Estimates from a network trained on simulations for known or invented materials (not first-principles results).

At the ML-r2SCAN+rVV10 with HSE06 band edges level, the TiO2-terminated cubic perovskite-structured SrTiO3(001)–Al(111) interface shows a Schottky barrier to the conduction band of 0.06 eV.
According to ML-r2SCAN+rVV10 with HSE06 band edges, Cd(0001) on BaO(001) (rock salt structure) has a Schottky barrier to the conduction band of 1.43 eV.